Compound; Space group; Case; Theory; Migration barrier [eV]
ordered Ga0.75Al0.25P; P-43m; interstitial Al diffusion, ion charge: 3, path: the easiest; ML-HSE06 on a learned potential's paths; 1.31